Values estimated by a neural network (not simulated directly)

We ran ML-r²SCAN+rVV10 on amorphous Hf0.81Si0.1B0.09O1.955 (remark: a learned potential made the glass) and found that its volumetric mass density is 8.2 g/cm³.

When amorphous Sr0.61P0.2Ti0.19O1.49 is calculated with ML-r²SCAN+rVV10 (remark: a learned potential made the glass), the volumetric mass density is 4.1 g/cm³.

When amorphous Si29Mo27Nb24Al20 oxynitride with 8% N is calculated with ML-r²SCAN+rVV10 (remark: a learned potential made the glass), the volumetric mass density is 3.7 g/cm³.

We ran ML-r²SCAN+rVV10 on amorphous Mo74Ta26 oxide (remark: a learned potential made the glass) and found that its volumetric mass density is 5.2 g/cm³.